Values estimated by a neural network for materials that may not exist (not first-principles results).

amorphous B0.51Fe0.23C0.16H0.1 (ρ = 2.337 g/cm³) was studied in ML-r²SCAN+rVV10 (remark: a learned potential made the glass), where its ΔE_f equals 0.3 eV atom⁻¹.
Within ML-DFT (r2SCAN), a TaPd2Sc(1 0 0) slab (Fm-3m) is found to have a work function of 4.2 eV.
amorphous Sn0.43In0.25Al0.19Zn0.13O1.65 was studied in ML-DFT (r2SCAN) (remark: a learned potential made the glass), where its ε(0) equals 14.
Within ML-r²SCAN+rVV10, Cs3Li6Lu3As4N2 (P-3m1) is found to have a bulk modulus B of 42 GPa.
Within ML-hybrid DFT (HSE06), a LuYTe3(2 0 -1) slab (C2/m) (from the bulk band edges) is found to have an IP of 5.4 eV.
Within ML-DFT (r2SCAN), As2Ru4Pt3Rh9 (P-3m1) is found to have an E_form of -0.1 eV atom⁻¹.
Neutral v_O in NbIn2O5 (Cmm2) (at the O-rich extreme) was studied in ML-DFT (r2SCAN), where its defect formation energy equals 3.8 eV.
VBaSe3 (C2/m) was studied in ML-r²SCAN+rVV10, where its plasma energy ħω_p equals 1.0 eV.
a Ga0.4375In0.5625P/In0.3125Al0.6875As0.9375P0.0625 heterostructure, coherently strained to (001)-oriented GaAs was studied in ML-HSE06+SOC (remark: this method failed a lab check), where its valence band offset ΔE_v (positive if lower in In0.3125Al0.6875As0.9375P0.0625) equals -0.2 eV.
Mg_i in molybdenum trioxide (MoO3) (Pna21) (growth conditions giving the lowest defect formation energy) was studied in ML-r²SCAN with HSE06 band edges (remark: further charges may be stable), where its energy of defect formation with the Fermi level at the gap centre equals -0.9 eV.
Within ML-DFT (r2SCAN), a ZrNbN(1 1 0) slab (P4/nmm) is found to have a r2SCAN E_ad(OH) of -2.4 eV.
amorphous Al43Hf25Zr23Sc9 oxide was studied in ML-r²SCAN+rVV10 (remark: a learned potential made the glass), where its ΔE_f equals -3.5 eV atom⁻¹.
Within an ML model of a dielectric-dependent hybrid+SOC, a β-In0.25Al0.75GaO3/β-Al1.25In0.5Ga0.25O3 heterostructure, coherently strained to (010)-oriented β-Ga2O3 (remark: this method failed a lab check) is found to have a conduction band offset ΔE_c (positive if lower in β-Al0.75In0.25GaO3) of -0.1 eV.
Within ML-r²SCAN+rVV10 with HSE06 band edges, C_As in Al2AgAsSe2 (I-4m2) (growth conditions giving the lowest defect formation energy) (remark: further charges may be stable) is found to have an energy of defect formation with the Fermi level at the gap centre of 1.5 eV.
Within ML-DFT (r2SCAN), Zr dissolved in Ir at 600 K is found to have a free energy of grain boundary segregation of -0.8 eV.
Within ML-DFT (r2SCAN), a BiSrO2Cl(1 3 0) slab (Cmcm) is found to have a surface formation energy of 0.5 J/m^2.
a VAl3O7(10-14) slab (R3m) (from the bulk band edges) was studied in ML-DFT (r2SCAN), where its IP equals 8.1 eV.
the Ca3Ir/a-ZrO2 interface was studied in ML-DFT (r2SCAN) (remark: a learned potential made the glass; this method failed a lab check), where its effective work function equals 3.6 eV.
Within ML-DFT (r2SCAN), a (2 0 -1)-oriented surface of neodymium monosilicate (Nd2SiO5) (C2/c) is found to have a surface formation energy of 1.0 J/m^2.
Within an ML model of a dielectric-dependent hybrid+SOC, a LaY0.5Al0.5O3/KTaO3 heterostructure, coherently strained to (001)-oriented BiInO3 (remark: this method failed a lab check) is found to have a valence band offset ΔE_v (positive if lower in KTaO3) of -0.1 eV.
CrMgF5 (C2/c) (calculated at 300 K) was studied in ML-r²SCAN+U, where its κ_L (isotopically pure) equals 4 W/(m·K).
Within ML-r²SCAN with HSE06 band edges, In on As's site in InAs (P63mc) (remark: further charges may be stable) is found to have an E(0/1-) - E_VBM of 0.4 eV.
a film of Cd(0001) on rhombohedral perovskite-type LaAlO3(11−20) was studied in ML-r²SCAN+rVV10 with HSE06 band edges, where its E_c − E_F at the interface equals 1.2 eV.
amorphous Zr0.39Hf0.36Pb0.25O1.75 was studied in ML-r²SCAN+rVV10 (remark: a learned potential made the glass), where its modulus of elasticity in tension equals 94 GPa.